# Neural-network predictions for known or invented materials

When the Ga(010)–fluorite-type SrF2(111) interface is calculated with ML-r²SCAN+rVV10 with HSE06 band edges, the electron barrier is 3.47 eV.
We ran ML-r²SCAN+rVV10 with HSE06 band edges on the CuAu(101)–baryte-type BaSO4(001) interface and found that its electron barrier is 4.48 eV.
When the Sb(0001)–rock salt-type KCl(110) interface is calculated with ML-r²SCAN+rVV10 with HSE06 band edges, the electron barrier is 3.51 eV.
We ran ML-r²SCAN+rVV10 with HSE06 band edges on Ta(110) on Si-ended La2SiO5(010) (X1 oxyorthosilicate structure) and found that its electron barrier is 1.71 eV.
When the Co(0001)–trigonal boria-type B2O3(01−11) interface is calculated with ML-r²SCAN+rVV10 with HSE06 band edges, the electron barrier is 3.38 eV.
When the Zn(0001)–matlockite-type LaOCl(001) interface is calculated with ML-r²SCAN+rVV10 with HSE06 band edges, the electron barrier is 1.71 eV.
When Zn(0001) on Sr2TiO4(001) (K2NiF4 structure) is calculated with ML-r²SCAN+rVV10 with HSE06 band edges, the electron barrier is 0.60 eV.
When Pd(001) on LaPO4(001) (monazite structure) is calculated with ML-r²SCAN+rVV10 with HSE06 band edges, the electron barrier is 3.88 eV.
When the Pd(001)–spinel-type ZnAl2O4(001) interface is calculated with ML-r²SCAN+rVV10 with HSE06 band edges, the electron barrier is 3.05 eV.
We ran ML-r²SCAN+rVV10 with HSE06 band edges on the Au(001)–orthorhombic perovskite-type LaInO3(010) interface and found that its electron barrier is 2.59 eV.
We ran ML-r²SCAN+rVV10 with HSE06 band edges on Pt(111) on InTaO4(−111) (wolframite structure) and found that its electron barrier is 2.63 eV.
When the Ir(001)–Sr-ended orthorhombic perovskite-type SrHfO3(101) interface is calculated with ML-r²SCAN+rVV10 with HSE06 band edges, the electron barrier is 2.65 eV.
We ran ML-r²SCAN+rVV10 with HSE06 band edges on the CuZn(110)–monazite-type LaPO4(010) interface and found that its electron barrier is 3.58 eV.
We ran ML-r²SCAN+rVV10 with HSE06 band edges on Cu(001) on MgF2(100) (rutile structure) and found that its electron barrier is 2.56 eV.
When the Co(0001)–TiO2(001) (brookite type) interface is calculated with ML-r²SCAN+rVV10 with HSE06 band edges, the electron barrier is 0.63 eV.
We ran ML-r²SCAN+rVV10 with HSE06 band edges on Pd(111) on CaTiO3(100) (orthorhombic perovskite structure) and found that its electron barrier is 0.63 eV.
When the Ni(111)–SrO-ended cubic perovskite-type SrTiO3(001) interface is calculated with ML-r²SCAN+rVV10 with HSE06 band edges, the electron barrier is 0.99 eV.
We ran ML-r²SCAN+rVV10 with HSE06 band edges on the Ir(001)–SiC(110) (zinc blende type) interface and found that its electron barrier is 0.91 eV.
We ran ML-r²SCAN+rVV10 with HSE06 band edges on Pd(001) on Y2SiO5(001) (X2 oxyorthosilicate structure) and found that its electron barrier is 3.92 eV.
When Co(0001) on ZrSiO4(100) (zircon structure) is calculated with ML-r²SCAN+rVV10 with HSE06 band edges, the electron barrier is 2.13 eV.
We ran ML-r²SCAN+rVV10 with HSE06 band edges on the Ba(110)–wurtzite-type BeO(11−20) interface and found that its electron barrier is 3.44 eV.
We ran ML-r²SCAN+rVV10 with HSE06 band edges on the Ni(111)–K-ended cubic perovskite-type KMgF3(001) interface and found that its electron barrier is 5.68 eV.
When the Cu(111)–SiO2(111) (α-cristobalite type) interface is calculated with ML-r²SCAN+rVV10 with HSE06 band edges, the electron barrier is 4.81 eV.
When the Zr(0001)–X1 oxyorthosilicate-type La2SiO5(100) interface is calculated with ML-r²SCAN+rVV10 with HSE06 band edges, the electron barrier is 1.62 eV.